Within ML-r²SCAN with HSE06's shift, amorphous Mo56Hf32Si12 oxide (remark: a learned potential made the glass; this method failed a lab check) is found to have a predicted E_Tauc of 4.09 eV.

LaAl0.25Y0.75O3/K0.5Ag0.5TaO3 on KNbO3(001) was studied in an ML model of a dielectric-dependent hybrid + spin-orbit coupling (remark: this method failed a lab check), where its conduction band offset E_c(second layer) − E_c(first layer) equals -2.95 eV.

Within ML-r²SCAN+U, RbPaVO4 in Imma (remark: without LO-TO splitting) is found to have a maximum zone-center phonon frequency (no LO-TO splitting) of 660 cm-1.

Within ML-r²SCAN+rVV10, a neutral selenium monovacancy in GaAlSe3 in Pnma, orthorhombic (selenium-rich environment) is found to have a defect formation energy of 2.58 eV.